{"formula": "Sc₈CoPb₃", "sg": "P6₃mc", "case": "Pb vacancy hopping, path: the easiest", "xc": "ML-r2SCAN on a learned potential's paths", "migration energy ΔE_m [eV]": 1.84}
{"formula": "Pd₃AgB", "sg": "Amm2", "case": "Ag hopping between interstitial positions, path: the easiest", "xc": "ML-r2SCAN on a learned potential's paths", "migration energy ΔE_m [eV]": 0.16}
{"formula": "Ra4Ge3ThO12", "sg": "I4mm", "case": "O migration by the vacancy mechanism, charge: -2, path: the easiest", "xc": "ML-r2SCAN on a learned potential's paths", "migration energy ΔE_m [eV]": 0.52}
{"formula": "C₈H₅LiO₄", "sg": "P2₁/c", "case": "H vacancy hopping, ion charge: 3, path: the easiest", "xc": "ML-r2SCAN on a learned potential's paths", "migration energy ΔE_m [eV]": 0.74}
{"formula": "Be₄TeSe₃", "sg": "P4̄3m", "case": "Se hopping between interstitial positions, path: the easiest", "xc": "ML-r2SCAN+rVV10 on a learned potential's paths", "migration energy ΔE_m [eV]": 0.41}
{"formula": "ZnIn₂O₄", "sg": "I4̄", "case": "O hopping between interstitial positions, path: the easiest", "xc": "ML-HSE06 on a learned potential's paths", "migration energy ΔE_m [eV]": 1.27}
{"formula": "HfPt₄As₂", "sg": "P4₂/mnm", "case": "Pt vacancy hopping, path: the easiest", "xc": "ML-r2SCAN on a learned potential's paths", "migration energy ΔE_m [eV]": 1.11}
{"formula": "TiCuO3", "sg": "Pbcm", "case": "Ti migration by the vacancy mechanism, charge: 3, path: the easiest", "xc": "ML-r2SCAN on a learned potential's paths", "migration energy ΔE_m [eV]": 2.07}
{"formula": "Ba2TcO4", "sg": "I4/mmm", "case": "O migration by the vacancy mechanism, charge: -2, path: the easiest", "xc": "ML-HSE06 on a learned potential's paths", "migration energy ΔE_m [eV]": 1.19}
{"formula": "CsPO₂S", "sg": "P4/mmm", "case": "O vacancy hopping, ion charge: -2, path: the easiest", "xc": "ML-HSE06 on a learned potential's paths", "migration energy ΔE_m [eV]": 0.56}
{"formula": "Ti₈Mn₂Bi", "sg": "C2/m", "case": "Ti vacancy hopping, path: the easiest", "xc": "ML-r2SCAN on a learned potential's paths", "migration energy ΔE_m [eV]": 0.58}
{"formula": "Y₂O₃", "sg": "P4̄2₁c", "case": "Y vacancy hopping, ion charge: 3, path: the easiest", "xc": "ML-r2SCAN on a learned potential's paths", "migration energy ΔE_m [eV]": 2.12}
{"formula": "C₁₇H₁₇NO", "sg": "P2₁", "case": "O vacancy hopping, ion charge: -2, path: the easiest", "xc": "ML-r2SCAN on a learned potential's paths", "migration energy ΔE_m [eV]": 1.25}
{"formula": "Y4As2Se9", "sg": "Pnma", "case": "Se migration by the vacancy mechanism, charge: -2, path: the easiest", "xc": "ML-r2SCAN+rVV10 on a learned potential's paths", "migration energy ΔE_m [eV]": 0.71}
{"formula": "K₂Ti₃Cu₃N₄O₂₀", "sg": "P2₁/c", "case": "K hopping between interstitial positions, ion charge: 1, path: the easiest", "xc": "ML-r2SCAN on a learned potential's paths", "migration energy ΔE_m [eV]": 0.70}
{"formula": "MgCdSiGeP4", "sg": "P63", "case": "Mg migration by the interstitial mechanism, charge: 2, path: the easiest", "xc": "ML-r2SCAN on a learned potential's paths", "migration energy ΔE_m [eV]": 0.57}